Predictions of a model fitted to DFT (not simulated directly):

formula; symmetry; functional; volume-normalised absorption cross-section of a small spherical particle in water over 400–700 nm [μm²/μm³]
LiBa3Y2Te9; P6_3/mmc, no. 194; ML-r²SCAN; 12.5
BaHfSb; P4/nmm; ML-r2SCAN+rVV10; 12.2